Estimated by a model fitted to DFT

ML-predicted r2SCAN+rVV10 run on rhombohedral RbHoS2(0001) on top of orthorhombic Ag2BaSnS4(010) finished: work of separation W_sep = 0.28 J m⁻²
ML-predicted r2SCAN+rVV10 run on Im-3m W(111) on P63/mmc NiSb(10-10) finished: work of separation W_sep = 3.12 J m⁻²
ML-predicted r2SCAN+rVV10 run on P4/nmm CuMnAs(100) on R-3m Ca2AsI(0001) (remark: this method failed a lab check: work of separation) finished: work of separation W_sep = 0.49 J m⁻²
ML-predicted r2SCAN+rVV10 run on orthorhombic ZrSi(010) on top of hexagonal ZrNi3(10-10) finished: work of separation W_sep = 4.11 J m⁻²
ML-predicted r2SCAN+rVV10 run on hexagonal TaS2(0001) on top of tetragonal FePt(001) finished: work of separation W_sep = 2.34 J m⁻²
ML-predicted r2SCAN+rVV10 run on orthorhombic ZrSi(111) on top of orthorhombic PtO2(010) (remark: this method failed a lab check: work of separation) finished: work of separation W_sep = 4.09 J m⁻²
ML-predicted r2SCAN+rVV10 run on Fm-3m Ir(110) on Fd-3m LaNi2(110) finished: work of separation W_sep = 4.54 J m⁻²
ML-predicted r2SCAN+rVV10 run on orthorhombic IrSi(101) on top of rhombohedral GaF3(0001) (remark: this method failed a lab check: work of separation) finished: work of separation W_sep = 1.69 J m⁻²
ML-predicted r2SCAN+rVV10 run on Pnma NdBO3(101) on P4/nmm BaHCl(001) finished: work of separation W_sep = 0.45 J m⁻²
ML-predicted r2SCAN+rVV10 run on fcc Au(110) on top of cubic SrTl(100) finished: work of separation W_sep = 2.68 J m⁻²
ML-predicted r2SCAN+rVV10 run on orthorhombic Ca2Ge(100) on top of scheelite-type HfGeO4(103) finished: work of separation W_sep = 2.26 J m⁻²
ML-predicted r2SCAN+rVV10 run on cubic FeNi3(100) on top of rhombohedral IrF3(10-14) (remark: this method failed a lab check: work of separation) finished: work of separation W_sep = 3.24 J m⁻²